Estimates from a network trained on simulations (not calculations):

When a PdSn/3C-SiC(110) Schottky junction is calculated with ML-r2SCAN, the specific interface energy γ_i is 2.23 J/m2.

When a Pd3P/AlP(110) Schottky junction is calculated with ML-r2SCAN, the specific interface energy γ_i is 0.66 J/m2.

When a PdSn3/AlSb(110) Schottky junction is calculated with ML-r2SCAN, the specific interface energy γ_i is 0.47 J/m2.

When a BeCu/β-Ga2O3(100) Schottky junction is calculated with ML-r2SCAN, the specific interface energy γ_i is -2.31 J/m2.

When a ScAs/SiGe(110) Schottky junction is calculated with ML-r2SCAN, the specific interface energy γ_i is 1.03 J/m2.

We ran ML-r2SCAN on ErAs on AlGaN2(000-1) and found that its specific interface energy γ_i is 1.62 J/m2.

We ran ML-r2SCAN on a ScAs/Si(110) Schottky junction, with interfacial Cl and found that its specific interface energy γ_i is 0.65 J/m2.

We ran ML-r2SCAN on a HfNi2Ga/CdZnTe2(110) Schottky junction and found that its specific interface energy γ_i is 0.61 J/m2.

We ran ML-r2SCAN on a TaAl3/Cd2SeTe(001) Schottky junction and found that its specific interface energy γ_i is 1.06 J/m2.

We ran ML-r2SCAN on Hf3Rh5 on 6H-SiC(000-1) and found that its specific interface energy γ_i is 1.54 J/m2.

We ran ML-r2SCAN on an Au/AlN(0001) Schottky junction and found that its specific interface energy γ_i is 1.80 J/m2.

We ran ML-r2SCAN on a ZrRh3/CdTe(110) Schottky junction and found that its specific interface energy γ_i is 0.71 J/m2.